Pd$_{3}$In/amorphous ZrO$_{2}$ gate stack, interfacial oxygen 2 nm⁻² | ML-r²SCAN (remark: a learned potential made the glass; this method failed a lab check) | effective work function: 5.12 eV
Zr$_{3}$Ni/amorphous ZrO$_{2}$ gate stack, interfacial oxygen 7 nm⁻² | ML-r²SCAN (remark: a learned potential made the glass; this method failed a lab check) | effective work function: 3.57 eV
largely disordered AlLu/amorphous Al$_{2}$O$_{3}$ gate stack, interfacial oxygen 2 nm⁻² | ML-r²SCAN (remark: a learned potential made the glass; this method failed a lab check) | effective work function: 3.23 eV
crystalline NbW on amorphous ZrO2 with 7 O/nm² between them | ML-r²SCAN (remark: a learned potential made the glass; this method failed a lab check) | effective work function: 4.12 eV
Nb$_{3}$Ni/amorphous ZrO$_{2}$ gate stack | ML-r²SCAN (remark: a learned potential made the glass; this method failed a lab check) | effective work function: 3.95 eV
Os$_{3}$Nb/amorphous HfO$_{2}$ gate stack | ML-r²SCAN (remark: a learned potential made the glass; this method failed a lab check) | effective work function: 4.16 eV
crystalline MoNbN$_{2}$/amorphous ZrO$_{2}$ gate stack | ML-r²SCAN (remark: a learned potential made the glass; this method failed a lab check) | effective work function: 3.71 eV
Hf$_{3}$Sc/amorphous HfO$_{2}$ gate stack | ML-r²SCAN (remark: a learned potential made the glass; this method failed a lab check) | effective work function: 3.43 eV
crystalline Ti$_{3}$Mg/amorphous Al$_{2}$O$_{3}$ gate stack, interfacial oxygen 7 nm⁻² | ML-r²SCAN (remark: a learned potential made the glass; this method failed a lab check) | effective work function: 3.34 eV
Hf3Ru on amorphous HfO2 | ML-r²SCAN (remark: a learned potential made the glass; this method failed a lab check) | effective work function: 3.49 eV
crystalline Au3Al on amorphous Al2O3 | ML-r²SCAN (remark: a learned potential made the glass; this method failed a lab check) | effective work function: 4.57 eV
Ti$_{3}$Cd/amorphous HfSiO$_{4}$ gate stack, interfacial oxygen 2 nm⁻² | ML-r²SCAN (remark: a learned potential made the glass; this method failed a lab check) | effective work function: 3.96 eV
SrHf/amorphous Al$_{2}$O$_{3}$ gate stack | ML-r²SCAN (remark: a learned potential made the glass; this method failed a lab check) | effective work function: 3.26 eV
crystalline HfC/amorphous HfSiO$_{4}$ gate stack, interfacial oxygen 2 nm⁻² | ML-r²SCAN (remark: a learned potential made the glass; this method failed a lab check) | effective work function: 5.67 eV
ScGa/amorphous HfO$_{2}$ gate stack | ML-r²SCAN (remark: a learned potential made the glass; this method failed a lab check) | effective work function: 3.40 eV
MgPt/amorphous ZrO$_{2}$ gate stack | ML-r²SCAN (remark: a learned potential made the glass; this method failed a lab check) | effective work function: 3.88 eV
largely disordered BeTa on amorphous HfO2 | ML-r²SCAN (remark: a learned potential made the glass; this method failed a lab check) | effective work function: 3.69 eV
AgAu/amorphous HfO$_{2}$ gate stack | ML-r²SCAN (remark: a learned potential made the glass; this method failed a lab check) | effective work function: 4.37 eV
crystalline Hf$_{3}$TiN$_{4}$/amorphous Al$_{2}$O$_{3}$ gate stack, interfacial oxygen 7 nm⁻² | ML-r²SCAN (remark: a learned potential made the glass; this method failed a lab check) | effective work function: 4.88 eV
crystalline NbTiN$_{2}$/amorphous Al$_{2}$O$_{3}$ gate stack, interfacial oxygen 7 nm⁻² | ML-r²SCAN (remark: a learned potential made the glass; this method failed a lab check) | effective work function: 5.89 eV
NNb/amorphous HfO$_{2}$ gate stack | ML-r²SCAN (remark: a learned potential made the glass; this method failed a lab check) | effective work function: 3.69 eV
crystalline Nb3VN4 on amorphous ZrO2 with 7 O/nm² between them | ML-r²SCAN (remark: a learned potential made the glass; this method failed a lab check) | effective work function: 4.99 eV
crystalline Ti$_{3}$Al/amorphous HfSiO$_{4}$ gate stack | ML-r²SCAN (remark: a learned potential made the glass; this method failed a lab check) | effective work function: 3.97 eV
Zn$_{3}$Ca/amorphous SiO$_{2}$ gate stack | ML-r²SCAN (remark: a learned potential made the glass; this method failed a lab check) | effective work function: 3.14 eV